ML estimates for real and hypothetical materials (not calculations).

ML-r2SCAN+rVV10 predicts that InMg2AlSi2 (P3m1) has a shear modulus G of 25.3 GPa. ML-r2SCAN+D3 gives amorphous As31Ga22S47 (remark: a learned potential made the glass) a formation energy of -0.33 eV/atom. ML-r2SCAN with HSE06 band edges predicts that the N_{Se} defect in monoclinic Cu2CdSiSe2S2 (C2) (remark: further charges may be stable) has a (0/-) defect level above the top of the valence band of 0.48 eV. ML-r2SCAN+D3 gives glassy Ge12As34Te54 (remark: a learned potential made the glass) an estimated band gap excluding tail states of 1.03 eV. ML-r2SCAN gives Ti2Pd3 on top of H-terminated diamond(001) an interfacial energy of 1.68 J m⁻². ML-r2SCAN gives a (101)-oriented surface of tetragonal La3WO6Cl3 (I-4) an E_vac − E_VBM of 6.79 eV. ML-r2SCAN gives cubic YTi3C4 (Pm-3m) an estimated E_gap of 0.00 eV. ML-HSE06 with spin-orbit coupling gives Tl4CuO3 (R-3m) an estimated E_gap of 0.93 eV. ML-r2SCAN+rVV10 predicts that cubic NaCl(110) on monoclinic Al2O3(100) (remark: this method failed a lab check) has a work of separation per unit area of 0.31 J m⁻². ML-r2SCAN+rVV10 predicts that monoclinic RaGdAgS3 (C2/m) (at T = 300 K) has an isotopically pure κ_ph of 1.30 W/(m K). ML-r2SCAN gives the neutral V_{Zn} defect in orthorhombic Au5Zn6 (Immm) (Zn-rich regime) an E_form of 0.33 eV. ML-RPBE gives the (100) surface of S4Ni (P2/m) a ΔE_ads(CO) at the RPBE level of -0.07 eV. ML-r2SCAN predicts that glassy Si0.64Ti0.36O1.714N0.19 (remark: a learned potential made the glass) has a static relative permittivity of 8.0. ML-r2SCANh predicts that triclinic La4Sb2O9 (P1) has a static dielectric constant κ of 13.2. ML-r2SCAN+rVV10 gives HI (Cmc21) a CBM effective mass of 0.57 m0. ML-r2SCAN gives rhombohedral Na2LiIrCl6 (R3) a shear modulus G of 9.9 GPa.